These calculated values have been blurred a little, so none is exact.

System: a phosphorus dopant on a germanium site adjacent to a phosphorus dopant on a germanium site (P_Ge–P_Ge) in zinc-blende SiGe (atomically ordered alloy) (remark: P_Ge–P_Ge(0) can rearrange into a lower defect; P_Ge–P_Ge can rearrange into a lower defect); functional: approximate HSE06; (1+/0) level relative to the valence band maximum: 1.20 eV.
In the case of In0.0625Ga0.9375As0.75P0.25/Al0.75Ga0.25As on GaAs(001), the VBM of In₀.₀₆₂₅Ga₀.₉₃₇₅As₀.₇₅P₀.₂₅ relative to Al₀.₇₅Ga₀.₂₅As from approximate HSE06+SOC is about 0.38 eV.
In approximate r²SCAN+rVV10 with HSE06 band edges, the VBM of SbI₃ relative to WS₂ associated with a bilayer with WS₂ on top of SbI₃ (remark: this method failed a lab check: barrier for holes) is about -0.43 eV.
For a fluorine dopant on an oxygen site adjacent to a silicon dopant on a hafnium site (F_O–Si_Hf) in ferroelectric orthorhombic hafnium(IV) oxide (remark: some electrons of F_O–Si_Hf(-2) may be the host's own), the approximate r2SCAN binding energy (> 0 is attractive) for (F_O–Si_Hf)′′ formed from F_O× + Si_Hf′′ is about 1.29 eV.
Approximate PBE0 puts the (0/1−) level relative to the valence band maximum for a barium dopant on a hafnium site adjacent to fluorine at an interstitial site (Ba_Hf–Fᵢ) in monoclinic hafnium(IV) oxide (remark: Ba_Hf–F_i can rearrange into a lower defect) at about 1.24 eV.
In this work, the bulk-to-interface segregation energy ΔE_seg (Al₀.₅Ga₀.₅As bulk reference) for Bi in place of As at the interface of Al0.5Ga0.5As on GaAs(001) (1.56×10¹⁴ per cm²) at the approximate HSE06 level is -0.1 eV.
